ML estimates for known or invented materials (not calculations)

| Crystal | Symmetry | Theory | n⊥c (λ = 589 nm) |
|---|---|---|---|
| Ti3SeBr4Cl3 | P3 | ML-r2SCAN+U+rVV10 shifted to the HSE06 gap | 2.4 |